formula  method  remark  estimated Tauc gap energy ET [eV]
melt-quenched amorphous Si19.8Y12Ti3.5O64.7  ML-r2SCAN with HSE06's shift  a learned potential made the glass; this method failed a lab check  4.6
amorphous 90.2SiO2·3.6La2O3·6.2ZrO2  ML-r2SCAN with HSE06's shift  a learned potential made the glass; this method failed a lab check  6.3
melt-quenched amorphous silicon-tellurium (47 at.% Si and 53 at.% Te)  ML-r2SCAN with HSE06's shift  a learned potential made the glass; this method failed a lab check  1.2
melt-quenched amorphous Zr22.1Al11.5Y5.3La2.1O31.9N27.1  ML-r2SCAN with HSE06's shift  a learned potential made the glass; this method failed a lab check  3.3
melt-quenched amorphous Al11.6Y11.6B8.1Ge7.3O61.5  ML-r2SCAN with HSE06's shift  a learned potential made the glass; this method failed a lab check  5.5
amorphous 91.9ZrO2·8.1Al2O3  ML-r2SCAN with HSE06's shift  a learned potential made the glass; this method failed a lab check  5.1
melt-quenched amorphous Si33.1Al4.7B1.2O33.6N27.5  ML-r2SCAN with HSE06's shift  a learned potential made the glass; this method failed a lab check  5.3
melt-quenched amorphous Si24.2Al8.9Ca2.5O64.3  ML-r2SCAN with HSE06's shift  a learned potential made the glass; this method failed a lab check  6.8
melt-quenched amorphous Lu15.6Si14.1La5.6Al1.9O62.8  ML-r2SCAN with HSE06's shift  a learned potential made the glass; this method failed a lab check  6.1
amorphous Sb49S23Se28  ML-r2SCAN with HSE06's shift  a learned potential made the glass; this method failed a lab check  1.0
melt-quenched amorphous Si30.7Y12O13.2N44.1  ML-r2SCAN with HSE06's shift  a learned potential made the glass; this method failed a lab check  4.2
amorphous Si40Fe38Ba17P5 oxide  ML-r2SCAN with HSE06's shift  a learned potential made the glass; this method failed a lab check  4.5
melt-quenched amorphous germanium-phosphorus-tellurium-sulfur (16 at.% Ge, 9 at.% P, 42 at.% Te and 33 at.% S)  ML-r2SCAN with HSE06's shift  a learned potential made the glass; this method failed a lab check  0.9
amorphous Hf70Al23N7 oxide  ML-r2SCAN with HSE06's shift  a learned potential made the glass; this method failed a lab check  5.0
melt-quenched amorphous Si31.9Al9.5O19.9N38.7  ML-r2SCAN with HSE06's shift  a learned potential made the glass; this method failed a lab check  4.9
melt-quenched amorphous Hf26.6Zr7.2Si4.2O34.1N27.9  ML-r2SCAN with HSE06's shift  a learned potential made the glass; this method failed a lab check  3.4